Output of a DFT surrogate for known or invented materials

We ran ML-r2SCAN+rVV10 on amorphous SiN₂.₄₄₈ (2.686 g/cc) (remark: a learned potential made the glass) and found that its energy of formation from the elements is -0.5 eV atom⁻¹.

When amorphous Ca₂₃Si₁₈O₅₉ is calculated with ML-r2SCAN+rVV10 (remark: a learned potential made the glass), the energy of formation from the elements is -3.2 eV atom⁻¹.

We ran ML-r2SCAN+rVV10 on amorphous arsenic-antimony-tellurium-selenium (27 at.% As, 6 at.% Sb, 37 at.% Te and 30 at.% Se) (remark: a learned potential made the glass) and found that its energy of formation from the elements is 0.0 eV atom⁻¹.

We ran ML-r2SCAN+rVV10 on amorphous Al69Ti20Ba11 oxide (remark: a learned potential made the glass) and found that its energy of formation from the elements is -3.3 eV atom⁻¹.

We ran ML-r2SCAN on amorphous cobalt-yttrium-phosphorus (90 at.% Co, 6 at.% Y and 4 at.% P) (remark: a learned potential made the glass) and found that its energy of formation from the elements is 0.0 eV atom⁻¹.

When amorphous cobalt-iron-phosphorus (77 at.% Co, 14 at.% Fe and 9 at.% P) is calculated with ML-r2SCAN (remark: a learned potential made the glass), the energy of formation from the elements is 0.0 eV atom⁻¹.

We ran ML-r2SCAN+rVV10 on amorphous Si15Se68S17 (remark: a learned potential made the glass) and found that its energy of formation from the elements is -0.2 eV atom⁻¹.

We ran ML-r2SCAN+rVV10 on amorphous Al₁₈.₅Sn₁₂.₂Zn₈.₆O₆₀.₇ (remark: a learned potential made the glass) and found that its energy of formation from the elements is -2.4 eV atom⁻¹.

We ran ML-r2SCAN on amorphous Ni41Pd40Fe19 (remark: a learned potential made the glass) and found that its energy of formation from the elements is 0.1 eV atom⁻¹.

When amorphous Si60Ca31B9 oxynitride with 50% N is calculated with ML-r2SCAN+rVV10 (remark: a learned potential made the glass), the energy of formation from the elements is -2.1 eV atom⁻¹.

When amorphous germanium-silicon-selenium (36 at.% Ge, 15 at.% Si and 49 at.% Se) is calculated with ML-r2SCAN+rVV10 (remark: a learned potential made the glass), the energy of formation from the elements is -0.2 eV atom⁻¹.

When amorphous In₂₅.₁Ge₉.₅Ga₃.₄O₆₁.₉ is calculated with ML-r2SCAN+rVV10 (remark: a learned potential made the glass), the energy of formation from the elements is -1.8 eV atom⁻¹.

We ran ML-r2SCAN+rVV10 on amorphous Zn₂₅.₉In₁₁.₂Ga₄.₉Sn₂.₇O₅₅.₄ (remark: a learned potential made the glass) and found that its energy of formation from the elements is -1.7 eV atom⁻¹.

We ran ML-r2SCAN+rVV10 on amorphous germanium-tellurium (53 at.% Ge and 47 at.% Te) (remark: a learned potential made the glass) and found that its energy of formation from the elements is 0.1 eV atom⁻¹.

When amorphous Sn₂₂.₁Zn₁₂.₄Ge₃O₆₂.₅ is calculated with ML-r2SCAN+rVV10 (remark: a learned potential made the glass), the energy of formation from the elements is -1.7 eV atom⁻¹.

When amorphous Si₂₉.₃Zr₆.₄O₅₀.₂N₁₄.₁ is calculated with ML-r2SCAN+rVV10 (remark: a learned potential made the glass), the energy of formation from the elements is -2.6 eV atom⁻¹.